{"formula": "a-Si0.36Ba0.31Zr0.19Ta0.14O1.76", "xc": "ML-r2SCAN+rVV10", "remark": "a learned potential made the glass", "Young's modulus [GPa]": 64}